ML estimates for real and hypothetical materials

With ML-r2SCAN meta-GGA, we obtain for a neutral Al vacancy in Ag8Al3 (space group C2/m) (Al-rich) a formation energy of 0.8 eV.